Output of a DFT surrogate for possibly hypothetical materials (not first-principles results).

According to ML-r2SCAN+U, HgBa2Ge2O7 in P-42_1m, No. 113 has a conduction-band effective mass of 0.43 m_0. At the ML-r2SCAN+rVV10 level, In2Sc3Li4Na6Cs5Br30 in R3m, No. 160 shows a conduction-band effective mass of 1.93 m_0. According to ML-r2SCAN+rVV10, C8H7NO4S in P-1 has a conduction-band effective mass of 6.0 m_0. According to ML-DFT (r2SCAN), LiIn2NbN4 in Fmm2 has a conduction-band effective mass of 0.38 m_0.